Machine-learning estimates, not calculations

## cubic Cr(111) on top of cubic PbSe(111)
ML-estimated r2SCAN+rVV10 results
remark: this method failed a lab check: work of separation
separation work: 1.73 J m-2

## tetragonal MoSi2(001) on top of cubic BaNbO3(100)
ML-estimated r2SCAN+rVV10 results
separation work: 1.85 J m-2

## monoclinic NdS2(010) on top of cubic AlP(110)
ML-estimated r2SCAN+rVV10 results
separation work: 0.86 J m-2

## hexagonal NbSe2(0001) on top of monoclinic Te2O5(100)
ML-estimated r2SCAN+rVV10 results
remark: this method failed a lab check: work of separation
separation work: 0.39 J m-2

## orthorhombic Cu3Sn(021) on top of orthorhombic TaNi3(010)
ML-estimated r2SCAN+rVV10 results
separation work: 3.56 J m-2

## R3m NiS(02-21) on I4/mmm Na2HgO2(110)
ML-estimated r2SCAN+rVV10 results
remark: this method failed a lab check: work of separation
separation work: 0.6 J m-2

## Co(0001) on Al2SiO5(001) (andalusite structure)
ML-estimated r2SCAN+rVV10 results
remark: this method failed a lab check: a work of adhesion's change between two substrates
ideal work of separation (W_sep): 1 J m-2

## Fm-3m Cu(111) on F-43m InSb(110)
ML-estimated r2SCAN+rVV10 results
remark: this method failed a lab check: work of separation
separation work: 1.5 J m-2